# Machine-learning estimates for real and hypothetical materials (not simulated directly)

When tetragonal Na₆Sn₂Au [I4/mcm, #140] is calculated with ML-r2SCAN meta-GGA, the reflectance (450 nm) is 47 %.
When YLa3Ni [Pmn21] is calculated with ML-r2SCAN+rVV10, the reflectance (450 nm) is 58 %.
We ran ML-r2SCAN meta-GGA on orthorhombic Hf₂Ta₃In₄SbPd₆ [Pmmm, #47] and found that its reflectance (450 nm) is 49 %.
We ran ML-r2SCAN meta-GGA on monoclinic La₂NiPd₃ [Cm, #8] and found that its reflectance (450 nm) is 49 %.
We ran ML-r2SCAN meta-GGA on tetragonal Sr₂Pt₄Sc₃In [P4̄m2, #115] and found that its reflectance (450 nm) is 36 %.
When Zr4V5AuC7 [C2/m] is calculated with ML-r2SCAN meta-GGA, the reflectance (450 nm) is 44 %.
When hexagonal Mg₄ZnSnGePd [P6̄m2, #187] is calculated with ML-r2SCAN meta-GGA, the reflectance (450 nm) is 61 %.
When tetragonal Mo₄CoSi [P4/mcc, #124] is calculated with ML-r2SCAN meta-GGA, the reflectance (450 nm) is 59 %.
When orthorhombic VCoRuPd [Pmmm, #47] is calculated with ML-r2SCAN meta-GGA, the reflectance (450 nm) is 68 %.
We ran ML-r2SCAN meta-GGA on rhombohedral Y₃Pt₇Ga₂ [R3̄m, #166] and found that its reflectance (450 nm) is 57 %.
We ran ML-r2SCAN meta-GGA on hexagonal YNi₃B₂ [P6/mmm, #191] and found that its reflectance (450 nm) is 40 %.
When hexagonal Mg₆PtSn [P6̄m2, #187] is calculated with ML-r2SCAN meta-GGA, the reflectance (450 nm) is 69 %.